Machine-learning estimates, not calculations

1. α-quartz GeO2 (space group P3121), diffusion of interstitial Ag, doubly positive: surrogate r2SCAN migration barrier 0.33 eV
2. bixbyite Y2O3 (space group Ia-3), Va_O-mediated I_O diffusion, singly negative: estimated HSE06 migration barrier 3.3 eV